Q: What does an ML model of a learned potential give for melt-quenched amorphous SiTiTaON (31 at.% Si, 3.6 at.% Ti, 1.4 at.% Ta, 46 at.% O and 17.9 at.% N)?
A: The density (d) is 2.83 g/cm^3.

Q: What does an ML model of a learned potential give for amorphous Si39Al31Ta22Ti8 oxide?
A: The density (d) is 3.57 g/cm^3.

Task: estimate the ML model of a learned potential result for melt-quenched amorphous S-Sb (36 at.% Sb, balance S).
Answer: density (d) 3.93 g/cm^3

Task: estimate the ML model of a learned potential result for amorphous Ge36As20Se44.
Answer: density (d) 4.53 g/cm^3